Machine-learning estimates, not calculations

We ran surrogate HSE06 on B on Si's site next to Sn on Si's site in 3C-SiC (space group F-43m) (remark: shallow levels aren't counted) and found that its ε(0/-1) referenced to the valence band edge is 0.48 eV.
We ran surrogate HSE06 on silicon on the calcium site paired with a nitrogen interstitial in fluorite CaF2 and found that its binding energy (positive if they attract) (Si_Ca(+2) + N_i(+3) → Si_Ca–N_i(+5)) is -0.38 eV.
When Ga in place of one Ge atom next to Pt at a Ge site in diamond-cubic Ge (space group Fd-3m) is calculated with estimated HSE06, the binding energy (positive if they attract) (Fermi level at mid-gap) is 0.26 eV.
We ran ML-estimated HSE06 on the nearest-neighbour configuration of one Cr atom in an interstitial position and N on the O sublattice in A-La2O3 and found that its complex binding energy with E_F at the conduction band's bottom is 0.08 eV.
We ran ML-predicted r2SCAN on interstitial bromine diffusion in BAs (space group F-43m) (zinc-blende, charge -1) and found that its migration barrier is 1.55 eV.
We ran estimated HSE06 on In at a Ga site paired with a N vacancy in wurtzite GaN (space group P63mc) and found that its charge-conserving binding energy for In_Ga(0) + v_N(0) → In_Ga–v_N(0) is 0.75 eV.
When a nearest-neighbor pair of a H atom at an interstitial site and Se substituting for O in rutile TiO2 is calculated with ML-estimated HSE06 (remark: shallow levels aren't counted), the thermodynamic +1/0 level above the valence band is 3.26 eV.
We ran ML-HSE06 on a complex of boron substituting for hafnium and the oxygen vacancy in monoclinic HfO2 (space group P21/c) (remark: shallow levels aren't counted) and found that its energy of the 0/-1 transition above the valence band top is 4.39 eV.